| Formula | Method | Remark | Ideal work of separation [J/m2] |
|---|---|---|---|
| Sr-terminated SrHfO3(010) covered by Zr(0001) | ML-r2SCAN+rVV10 | this method failed a lab check | 1.5 |
| YF3(111) covered by Cd(0001) | ML-r2SCAN+rVV10 | this method failed a lab check | 0.4 |
| Rh(001) on MoC(10−10) (tungsten carbide structure) | ML-r2SCAN+rVV10 | this method failed a lab check | 5.5 |
| Nb2O5(110) covered by TiN(001) | ML-r2SCAN+rVV10 | this method failed a lab check | 1.4 |
| MgGa2O4(001) covered by Li(110) | ML-r2SCAN+rVV10 | this method failed a lab check | 1.3 |
| La2O3(0001) covered by Cr(110) | ML-r2SCAN+rVV10 | this method failed a lab check | 1.7 |
| TaB(111) covered by Rh(111) | ML-r2SCAN+rVV10 | this method failed a lab check | 5.3 |
| Mo-terminated SrMoO3(001) covered by Zn(0001) | ML-r2SCAN+rVV10 | this method failed a lab check | 1.2 |
| PtCoO2(01−12) covered by Pd(001) | ML-r2SCAN+rVV10 | this method failed a lab check | 2.4 |
| WO3(001) covered by V(110) | ML-r2SCAN+rVV10 | this method failed a lab check | 3.2 |
| Mo-terminated SrMoO3(001) covered by Al(111) | ML-r2SCAN+rVV10 | this method failed a lab check | 1.9 |
| VSi2(11−21) covered by Ag(001) | ML-r2SCAN+rVV10 | this method failed a lab check | 2.0 |
| Si-terminated La2SiO5(010) covered by Bi(0001) | ML-r2SCAN+rVV10 | this method failed a lab check | 0.3 |
| Li2CO3(001) covered by Fe(110) | ML-r2SCAN+rVV10 | this method failed a lab check | 0.5 |
| SrF2(110) covered by Cu3Au(111) | ML-r2SCAN+rVV10 | this method failed a lab check | 0.5 |
| Sn-terminated SrSnO3(010) covered by Cu(001) | ML-r2SCAN+rVV10 | this method failed a lab check | 1.7 |
| CaMoO4(001) covered by Na(110) | ML-r2SCAN+rVV10 | this method failed a lab check | 0.6 |
| α-cristobalite-structured SiO2(111) covered by Pb(001) | ML-r2SCAN+rVV10 | this method failed a lab check | 0.4 |
| PdCoO2(01−12) covered by Bi(0001) | ML-r2SCAN+rVV10 | this method failed a lab check | 0.8 |
| CoSi(110) covered by Al3Sc(111) | ML-r2SCAN+rVV10 | this method failed a lab check | 2.6 |
| Pb(111) on SiO2(001) (α-cristobalite structure) | ML-r2SCAN+rVV10 | this method failed a lab check | 1.1 |
| Ga-terminated Ti2GaC(0001) covered by Mg(0001) | ML-r2SCAN+rVV10 | this method failed a lab check | 1.9 |
| TiSi-terminated Ti5Si3(10−11) covered by Zr(0001) | ML-r2SCAN+rVV10 | this method failed a lab check | 3.7 |
| AlF3(10−10) covered by Be(0001) | ML-r2SCAN+rVV10 | this method failed a lab check | 0.2 |
| Sr-terminated SrHfO3(010) covered by Sb(0001) | ML-r2SCAN+rVV10 | this method failed a lab check | 0.4 |
| Mo-terminated MoC(0001) covered by Sb(0001) | ML-r2SCAN+rVV10 | this method failed a lab check | 1.7 |
| ZrSi(210) covered by La(111) | ML-r2SCAN+rVV10 | this method failed a lab check | 2.4 |
| Pd(001) on Ti-ended TiB2(0001) (aluminium diboride structure) | ML-r2SCAN+rVV10 | this method failed a lab check | 5.8 |
| AlN(10−10) covered by TiAl(101) | ML-r2SCAN+rVV10 | this method failed a lab check | 2.6 |
| Bi(0001) on Pd-ended PdCoO2(0001) (delafossite structure) | ML-r2SCAN+rVV10 | this method failed a lab check | 2.5 |
| CoSi2(111) covered by Ag(111) | ML-r2SCAN+rVV10 | this method failed a lab check | 2.4 |
| Al-terminated LiAlO2(101) covered by AgMg(110) | ML-r2SCAN+rVV10 | this method failed a lab check | 1.6 |